Ba3Zn2Sn2 [Immm] / ML-r²SCAN / bulk modulus: 30.4 GPa
Ba3Ir2O7 [I4/mmm] / ML-r²SCAN / bulk modulus: 143 GPa
BaLaCuSe3 [Pnma] / ML-r²SCAN / bulk modulus: 47.0 GPa
NaTa7Nb2C9 [P4/mmm] / ML-r²SCAN / bulk modulus: 231 GPa
Ca3Cd5Te5Se3 [Imm2] / ML-r2SCAN+rVV10 / bulk modulus: 37.4 GPa
Mg11Zn26IrAu2 [I4mm] / ML-PBEsol / bulk modulus: 77 GPa
Sr7ZnFe2Mo2O16 [C2/m] / ML-r2SCAN+U / bulk modulus: 134 GPa
La5BiTe4 [I4/m] / ML-r2SCAN+rVV10 / bulk modulus: 59 GPa
SrGa11Ag3Au [C2/m] / ML-r²SCAN / bulk modulus: 68 GPa
CaHfMo2S6 [R3] / ML-r²SCAN / bulk modulus: 88 GPa
Li3Lu6Ag3Mg20S32 [R32] / ML-r²SCAN / bulk modulus: 74 GPa
TlAu2Al6 [P-3m1] / ML-r²SCAN / bulk modulus: 85 GPa
KZn2CdAs5 [C2/m] / ML-r²SCAN / bulk modulus: 41.6 GPa
MgPd4O5 [Cccm] / ML-r2SCAN+U / bulk modulus: 169 GPa
NaNdTa2SiO9 [Aea2] / ML-r²SCAN / bulk modulus: 157 GPa
Rb2AgAs [Cmcm] / ML-r2SCAN+rVV10 / bulk modulus: 21.8 GPa